Within ML-r²SCAN, KCe(CO3)2 [C2/c] is found to have a bulk modulus of 59 GPa. Ni2Mn3O8 [C2/m] was studied in ML-r²SCAN+U, where its hole mass equals 3.3 m_e. C3H6BiI2SbS2 [C2/c] was studied in ML-HSE06, where its estimated band gap equals 2.65 eV. La8GaSc7O24 [Pm-3m] was studied in ML-HSE06, where its electronic permittivity equals 4.36. Within ML-r²SCAN with HSE06 band edges, a vacant silver site (VAg) in silver aluminum selenide (AgAlSe2) [I-42d] (under the most favorable growth conditions for the defect) (remark: further charges may be stable) is found to have a formation energy with Fermi level in mid gap of -0.10 eV. SrAu2Sb2 [P21/m] was studied in ML-r²SCAN+rVV10, where its estimated band gap equals 0.00 eV. Within ML-r²SCAN, SrGa2Si2 [P63/mmc] is found to have a bulk modulus of 61 GPa. P4/nmm TaMoN(001) on I4/mmm Sr2TiO4(001) was studied in ML-r²SCAN+rVV10 (remark: this method failed a lab check), where its work of separation equals 1.07 J/m². bixbyite-type In2O3(110) covered by V(110) was studied in ML-r²SCAN+rVV10 with HSE06 band edges, where its electron barrier equals -0.62 eV. Yb3GeO [Pnma] was studied in ML-r²SCAN, where its shear modulus equals 46.7 GPa. Interstitial Sn in Sn4SiSe6 [Cc] (in the growth that favours it most) was studied in ML-r²SCAN+rVV10 with HSE06 band edges (remark: further charges may be stable), where its formation energy with Fermi level in mid gap equals 1.41 eV. Within ML-HSE06 + SOC, Zn0.5Cd0.5Se/In0.6875Al0.3125As on GaAs(001) (remark: this method failed a lab check) is found to have an electron barrier from the first layer into the second of 0.17 eV. Within ML-r²SCAN, LiLa2Ge4Si2 [Cmmm] is found to have a plasma frequency of 4.36 eV. K2MnZr2Se6 [C2/m] (at a temperature of 300 K) was studied in ML-r²SCAN+rVV10, where its isotopically pure lattice thermal conductivity equals 1.39 W/(m K). H dissolved in Co (hcp) at 550 K was studied in ML-r²SCAN, where its free energy of segregation to grain boundaries equals -0.18 eV. GaY17Bi6O36 [P1] was studied in ML-r²SCANh, where its estimated band gap equals 3.72 eV. Within ML-r²SCAN+rVV10, Al3As (110) [P42/n] is found to have a surface energy of 0.74 J/m². Within ML-r²SCAN, CaNi6Sb4 [P-3m1] is found to have a plasma frequency of 3.85 eV. Within ML-r²SCAN, Th2AlC [P63/mmc] (remark: without LO-TO splitting) is found to have a highest zone-center phonon of 439 cm⁻¹. Within ML-PBEsol+U, Mn3OF8 [P-1] (remark: without LO-TO splitting) is found to have a highest zone-center phonon of 736 cm⁻¹. TlMo(AsO4)3 (41-50) [R-3] was studied in ML-r²SCAN, where its ionization energy equals 7.98 eV. The (001) surface of Ti3AlSr [Cmcm] was studied in ML-r²SCAN, where its work function equals 3.10 eV. B-site ordered inverse spinel nickel ferrite (110) [P4122] was studied in ML-r²SCAN+U, where its surface energy equals 1.54 J/m². amorphous Nb27Te55Se18 was studied in ML-r²SCAN with HSE06's shift (remark: a learned potential made the glass; this method failed a lab check), where its estimated Tauc gap equals 1.13 eV.